Estimates for ideal, clean interfaces

ML-predicted r2SCAN+rVV10 run on Ta3S2(010) [Aem2] grown on Ag2BaSnSe4(010) [I222] (remark: this method failed a lab check: work of separation) finished: work of separation = 0.3 J/m²
ML-predicted r2SCAN+rVV10 run on Zr5Te4(100) [I4/m] grown on hafnium digermanide (010) [Cmcm] finished: work of separation = 1.3 J/m²
ML-predicted r2SCAN+rVV10 run on Fm-3m Al(111) on P63/mmc Os(10-11) finished: work of separation = 5.2 J/m²
ML-predicted r2SCAN+rVV10 run on interface between chromium(110) and TaN-terminated ε-TaN-type tantalum nitride (0001) (remark: this method has passed no lab check, and failed one on pairs that react) finished: work of separation = 3.6 J/m²